Surrogate-model predictions

We ran ML-estimated r2SCAN+rVV10 on Pd (110) on Gd2BiO2 (001) and found that its work of separation (WoS) is 3.81 J m-2. When BaAg5 (0001) on RbI (110) is calculated with ML-estimated r2SCAN+rVV10 (remark: this method failed a lab check: work of separation), the work of separation (WoS) is 0.42 J m-2. We ran ML-estimated r2SCAN+rVV10 on R3m NiS(11-20) on Fm-3m ZrC(100) and found that its work of separation (WoS) is 1.52 J m-2. We ran ML-estimated r2SCAN+rVV10 on InP (110) on Na2Se (110) and found that its work of separation (WoS) is 0.52 J m-2. We ran ML-estimated r2SCAN+rVV10 on P-6m2 NbN(10-11) on R-3 CaPdF6(11-20) (remark: this method failed a lab check: work of separation) and found that its work of separation (WoS) is 4.64 J m-2. When PdGa (100) on Ta4N5 (001) is calculated with ML-estimated r2SCAN+rVV10, the work of separation (WoS) is 1.81 J m-2. When a film of Ba (110) on YVO4 (100) is calculated with ML-estimated r2SCAN+rVV10 (remark: this method failed a lab check: a work of adhesion's change between two substrates), the interfacial cleavage energy is 1.23 J m-2. When VIr3 (110) on NdAlO3 (01-12) is calculated with ML-estimated r2SCAN+rVV10 (remark: this method failed a lab check: work of separation), the work of separation (WoS) is 2.15 J m-2. We ran ML-estimated r2SCAN+rVV10 on P6/mmm SrAg5(0001) on Fm-3m HgF2(111) (remark: this method failed a lab check: work of separation) and found that its work of separation (WoS) is 2.8 J m-2. We ran ML-estimated r2SCAN+rVV10 on ScB2 (10-11) on RbIO3 (11-20) (remark: this method failed a lab check: work of separation) and found that its work of separation (WoS) is 3.61 J m-2. We ran ML-estimated r2SCAN+rVV10 on Fe2B (101) on YH2 (111) and found that its work of separation (WoS) is 2.67 J m-2. When PtSn (10-11) on MoSi2 (101) is calculated with ML-estimated r2SCAN+rVV10, the work of separation (WoS) is 2.73 J m-2. When Co2MnGa (100) on Ni3Sn4 (100) is calculated with ML-estimated r2SCAN+rVV10, the work of separation (WoS) is 3.56 J m-2. We ran ML-estimated r2SCAN+rVV10 on BaF2 (110) on CsF (100) and found that its work of separation (WoS) is 0.53 J m-2. When TiAlN2 (110) [rock salt (100)] on NbFeSb (100) is calculated with ML-estimated r2SCAN+rVV10 (remark: this method failed a lab check: work of separation), the work of separation (WoS) is 2.5 J m-2. We ran ML-estimated r2SCAN+rVV10 on Fm-3m Xe(111) on P-3m1 Ge2Sb2Te5(0001) and found that its work of separation (WoS) is 0.2 J m-2.